KBa2BeGe3B3O14 [P21/m], (10-2) surface by ML-r2SCAN+U -> ionisation energy 5.7 eV
magnesium silicon phosphide (MgSiP2) [#33], (1 2 0)-oriented surface by ML-DFT (r2SCAN) -> ionisation energy 5.4 eV
La2PdO4 [P-62m], (10-10) surface by ML-DFT (r2SCAN) -> ionisation energy 4.4 eV
(1 0 0)-oriented PaBi2AgGe2O10 surface [#2] by ML-DFT (r2SCAN) -> ionisation energy 5.8 eV
(1 1 -2)-oriented Sr3Mg2Ge2N6 surface [#12] by ML-DFT (r2SCAN) -> ionisation energy 3.2 eV
BaLa2ZnS5 [I4/mcm], (101) surface by ML-r2SCAN+rVV10 -> ionisation energy 5.5 eV
(1 0 1)-oriented ZnFr3F5 surface [#140] by ML-DFT (r2SCAN) -> ionisation energy 5.7 eV
barium metasilicate (BaSiO3) [#2], (0 0 1)-oriented surface by ML-DFT (r2SCAN) -> ionisation energy 5.2 eV
Li6TaTe3SeI3 [R3], (11-20) surface by ML-DFT (r2SCAN) -> ionisation energy 5.7 eV
(0001)-oriented GaInTb2Si2O10 surface [#146] by ML-DFT (r2SCAN) (remark: 4f levels left out) -> ionisation energy 6.5 eV
(2 0 -1)-oriented Pu2LiNa3Se6 surface [#12] by ML-r2SCAN+rVV10 -> ionisation energy 4.8 eV
(0 0 1)-oriented HgCu2SiS4 surface [#121] by ML-DFT (r2SCAN) -> ionisation energy 5.1 eV